Rough figures, taken from calculations and perturbed at random

crystal; case; method; remark; result
monoclinic HfO2; Ba on Hf's site; approximate HSE06; the host may rearrange around Ba_Hf(0); transition level above valence band (0/-2) 1.63 eV
α-Al2O3; Ti on Al's site next to Zn on Al's site; approximate HSE06; -; thermodynamic charge transition level (+2/+1) from the valence band 0.34 eV